Properties predicted by machine learning for materials that may not exist (not first-principles results):

With ML-r2SCAN, we obtain for LiAg11Cu4 [I4/mmm] a shear modulus μ of 30.3 GPa.
With ML-r²SCAN with HSE06 band edges, we obtain for an interstitial Cu atom in PdSe [P4_2/mbc, #135] (remark: further charges may be stable) a (+/0) level relative to the valence band maximum of 0.89 eV.
With ML-r²SCAN with hybrid band edges, we obtain for P0.9Mo0.1O1.6 in contact with Ge (remark: a learned potential made the glass; this method failed a lab check) a conduction-band edge of P0.9Mo0.1O1.6 above that of Ge of 4.31 eV.
Calculations on CaSnO3/BaSn0.5Ge0.5O3 on KTa0.25Nb0.75O3(001) with an ML model of a dielectric-dependent hybrid + SOC (remark: this method failed a lab check) yield a conduction-band edge of BaSn0.5Ge0.5O3 above that of CaSnO3 of -2.33 eV.
Calculations on LiAgS4O14 [P-1] with ML-r2SCAN yield a hole effective mass of 9.9 m_e.
Calculations on HfSiS/1L-WSe2 with ML-r²SCAN+rVV10 yield a work of adhesion W_adh for rigid separation of 0.30 J m-2.
With ML-r2SCAN, we obtain for amorphous Mg–Ba–Si (79 at.% Mg, 14 at.% Ba and 7 at.% Si) (remark: a learned potential made the glass) a static dielectric constant ε_0 of 14.2.
With ML-optB86b-vdW, we obtain for Eu7H12Br2 [P-6, #174] a predicted E_g of 0.16 eV.
Calculations on the a-SiO2/a-HfO2 interface with W–Cs oxide interlayer (cation ratio 75:25) with ML-r2SCAN (remark: a learned potential made the glass; this method failed a lab check; the HfO2 is largely crystalline) yield a threshold-voltage change (ΔV_TH) of -0.861 V.
Calculations on Ba3In2O6(001) [I4/mmm] covered by ErAs(100) [Fm-3m] with ML-r²SCAN+rVV10 (remark: this method failed a lab check) yield a work of separation per unit area of 1.13 J m-2.
Calculations on FeRh2Te4 [C2/m] with ML-r²SCAN+rVV10 yield a predicted E_g of 0.00 eV.
Calculations on MgB50C2 [P-4] with ML-r2SCAN yield an ε(0) of 11.7.